Machine-learning estimates:

When AlPt2Sr2 (P2_1/c) is calculated with ML-r2SCAN, the plasma frequency is 2.29 eV.
When Cl in the Al matrix (T = 550 K) is calculated with ML-r2SCAN, the grain boundary segregation free energy is -1.41 eV.
We ran ML-r²SCAN+rVV10 on FH5N6O (Cmmm) and found that its effective mass of holes is 5.4 m0.
When the interface of GaSb0.6875P0.3125 with ZnTe0.3125S0.6875 on a (110) GaAs0.34P0.66 substrate is calculated with ML-HSE06 + spin-orbit coupling (remark: this method failed a lab check), the VBO (GaP0.3125Sb0.6875 relative to ZnS0.6875Te0.3125) is 1.44 eV.
We ran ML-r²SCAN+rVV10 on a-La2O3-ZrO2 (38.9 mol% La2O3, balance ZrO2) (remark: a learned potential made the glass) and found that its formation energy E_f is -3.73 eV atom⁻¹.
When the (001) surface plane of CILuN2 (P2_1/m) is calculated with ML-r2SCAN, the ionization potential (IP) is 6.80 eV.
We ran ML-r²SCAN+rVV10 on monolayer gallium selenide on an antimony(0001) electrode and found that its unrelaxed work of adhesion is 0.22 J/m2.
We ran ML-r2SCAN on Ba2Zn4Ga3Sn (F-43m) and found that its plasma frequency is 4.74 eV.
We ran ML-r2SCAN on Ni2Y3Zn (P4/mmm) and found that its plasma frequency is 4.73 eV.
When GaGeMgN3 (Cc) (temperature: 300) is calculated with ML-r2SCAN, the direction-averaged phonon thermal conductivity of the isotopically pure crystal at room temperature from the Boltzmann transport equation with r2SCAN is 79 W m⁻¹ K⁻¹.
When Ir2MgSr2 (Immm) is calculated with ML-r2SCAN, the G-modulus is 31.2 GPa.
We ran ML-r2SCAN on AlPtTa (F-43m) (at 300 K) and found that its kL (no isotope scattering) is 53 W m⁻¹ K⁻¹.
We ran ML-r²SCAN+rVV10 with HSE06 band edges on P4mm PbTiO3(210) on I-42d CaGeN2(001) and found that its VBO (PbTiO3 relative to CaGeN2) is -0.39 eV.
When LiO2Sr (C2/m) is calculated with ML-HSE06, the electronic dielectric constant is 2.97.
We ran ML-r2SCAN on PbCdOBr2 (P21/c) (at 300 K) and found that its kL (no isotope scattering) is 0.69 W m⁻¹ K⁻¹.
We ran ML-r²SCAN with HSE06's shift on amorphous Ti78Al13Bi6La3 oxide (remark: a learned potential made the glass; this method failed a lab check) and found that its estimated Tauc gap energy ET is 3.97 eV.
We ran ML-r2SCAN on a-Si0.86Sc0.14OxNy (N/(N+O) = 0.09) (remark: a learned potential made the glass) and found that its energy of formation is -2.80 eV atom⁻¹.
We ran ML-HSE06 on a Ta_Nb center in NbS3Tl (Pnma) (remark: further charges may be stable) and found that its transition level ε(1+/0) measured from the VBM is 0.26 eV.
When a-HfO2-Y2O3-ZrO2 (18.7 mol% ZrO2 and 17 mol% Y2O3, balance HfO2) is calculated with ML-r²SCAN with HSE06's shift (remark: a learned potential made the glass; this method failed a lab check), the estimated Tauc gap energy ET is 5.37 eV.
When NbRuSb(110) on a zinc oxide (10-10) substrate is calculated with ML-r²SCAN+rVV10 (remark: this method failed a lab check), the work per unit area to separate the interface into two free surfaces is 1.89 J/m2.
We ran ML-r2SCAN on SnV2O7 (Pa-3) and found that its ΔEf is -2.30 eV atom⁻¹.
When disilicon dinitride oxide (010) contacted by CoPt(100) is calculated with ML-r²SCAN+rVV10 with HSE06 band edges (remark: this method failed a lab check), the Ec − EF at the interface is 4.29 eV.
We ran ML-r²SCAN+U on O16Si2Ta4Zn3 (P1) and found that its me* is 2.38 m0.
We ran ML-r2SCAN on Co10LaSc (Pmmm) and found that its plasma frequency is 3.63 eV.